Machine-learning estimates

ML-r2SCAN+rVV10 run on hexagonal LaF2 (space group P6_3/mmc), T/K = 300 finished: tunnelling contribution as a percentage of thermal conductivity = 3.1